# ML estimates (not calculations)

Q: What does ML-DFT-r2SCAN give for Mg2HfO4 (space group Fd-3m)?
A: The average phonon frequency ⟨ω⟩ is 375 cm⁻¹.

Q: What does ML-DFT-r2SCAN give for NbIr₇ (space group Fm3̄m, No. 225)?
A: The electronic density of states N(E_F) with SO coupling is 0.645 per eV per atom.

Q: What does ML-r2SCAN+rVV10 with HSE06 band edges give for interstitial H in CsLa2CuSeS3 (space group Cmcm) (in the growth that favours it most) (remark: further charges may be stable)?
A: The charge-state -1 formation energy (E_F at the VB maximum) is 3.32 eV.

Q: What does ML-DFT-r2SCAN give for Ba₂AuCuGa₄ (space group Amm2, No. 38)?
A: The DOS at E_F is 0.483 per eV per atom.

Task: estimate the ML-r2SCAN+rVV10 result for AsSe₂ (space group Pm3̄m, No. 221).
Answer: intensity reflection coefficient at 550 nm 60.5 %

Q: What does ML-r2SCAN+U shifted to the HSE06 gap give for Sr₄Ca₃MnO₈ (space group R3̄m, No. 166)?
A: The estimated absorption onset energy minus bandgap is 0.467 eV.

Task: estimate the ML-DFT-HSE06 result for HgBeSiO₄ (space group I4̄, No. 82).
Answer: refractive index anisotropy (Δn) 0.048

Q: What does ML-DFT-r2SCAN give for SrBa₃IrO₆ (space group R3̄c, No. 167)?
A: The average phonon frequency ⟨ω⟩ is 249 cm⁻¹.

Q: What does ML-r2SCAN+rVV10 and r2SCAN give for MgAs₂Se₄ (space group C2/m, No. 12)?
A: The hole Fröhlich coupling constant is 1.13.

Task: estimate the ML-r2SCAN shifted to the HSE06 gap result for Ni2CO4 (space group Cmc21).
Answer: V-number 34.5

Q: What does ML-r2SCAN+U shifted to the HSE06 gap give for NaVF3 (space group Pnma)?
A: The optical anisotropy Δn in the long-wavelength limit is 0.0036.

Q: What does ML-r2SCAN+rVV10 with HSE06 band edges give for an In(Be) center in BeIn₂GeAs₄ (space group I4̄2m, No. 121) (remark: further charges may be stable)?
A: The trap depth E_c − E_t (0/+) is 0.02 eV.